Surrogate-model predictions

## Pnnm Zr2Se(110) on Immm Sr2PdO3(001)
ML-estimated r2SCAN+rVV10 results
remark: this method failed a lab check: work of separation
ideal work of separation (W_sep): 2.1 J/m2

## Ta3Al2C(100) on Nb3Ge(100)
ML-estimated r2SCAN+rVV10 results
ideal work of separation (W_sep): 4.8 J/m2

## TeO3(10-11) on Si2N2O(010)
ML-estimated r2SCAN+rVV10 results
ideal work of separation (W_sep): 3.4 J/m2

## P-1 Nb2Se9(001) on C2/m Ga2O3(100)
ML-estimated r2SCAN+rVV10 results
ideal work of separation (W_sep): 0.2 J/m2

## Pm-3m ScPd3(100) on Immm K2PtS2(011)
ML-estimated r2SCAN+rVV10 results
remark: this method failed a lab check: work of separation
ideal work of separation (W_sep): 1.1 J/m2

## PtGe(011) on SrPd5(10-10)
ML-estimated r2SCAN+rVV10 results
ideal work of separation (W_sep): 3.1 J/m2

## R-3m KErTe2(0001) on P-3m1 MgBr2(0001)
ML-estimated r2SCAN+rVV10 results
ideal work of separation (W_sep): 0.2 J/m2

## Tb(10-11) on MgCl2(0001)
ML-estimated r2SCAN+rVV10 results
remark: this method failed a lab check: work of separation
ideal work of separation (W_sep): 0.5 J/m2

## hexagonal YSi2(10-11) on VB(010)
ML-estimated r2SCAN+rVV10 results
ideal work of separation (W_sep): 3.5 J/m2

## WSi2(001) on Nb3Si(100)
ML-estimated r2SCAN+rVV10 results
ideal work of separation (W_sep): 4.2 J/m2

## Ag(111) on Ar(100)
ML-estimated r2SCAN+rVV10 results
remark: this method failed a lab check: work of separation
ideal work of separation (W_sep): 0.2 J/m2

## NbRh3(110) on AlGaAs2(001) [zincblende (100)]
ML-estimated r2SCAN+rVV10 results
remark: this method failed a lab check: work of separation
ideal work of separation (W_sep): 3.2 J/m2